Properties predicted by machine learning for known or invented materials (not calculations).

crystal; space group; system; theory; remark; result
silver thorium fluoride Ag₃ThF₇; Cm, No. 8; -; ML-r2SCAN; -; electron effective mass 0.61 m_e
a-SiO₂/a-HfO₂ (Ra oxide layer); -; -; ML-r2SCAN; "a learned potential made the glass; this method failed a lab check; the HfO2 is largely crystalline"; threshold shift -1.120 V
Y11PdW12O48; Pm; -; ML-r²SCAN+U and HSE06; -; electronic permittivity 4.78
CdIn₄P₄Se; R3m, No. 160; P-on-Se antisite, in the growth environment that most promotes this defect; ML-r²SCAN+rVV10 with HSE06 band edges; further charges may be stable; formation energy with Fermi level in mid gap 0.37 eV